Au3ZrS4 (P-43m) by ML-r2SCAN+rVV10 -> E$_{form}$ -0.51 eV/atom
MgBe3Te4 (Pmc21) by ML-r2SCAN+rVV10 -> E$_{form}$ -0.57 eV/atom
Mg$_{3}$Zr$_{6}$InSn$_{6}$Pd$_{7}$ (R3m) by ML-r2SCAN meta-GGA -> E$_{form}$ -0.75 eV/atom
C4H12BrSb (P63mc) by ML-r2SCAN+rVV10 -> E$_{form}$ -0.19 eV/atom